Estimates for ideal, clean interfaces

Calculations on the cubic FeRh (111)/cubic YNi2 (100) interface with ML-predicted r²SCAN+rVV10 yield a work per unit area to separate the interface into two free surfaces of 3.84 J m⁻².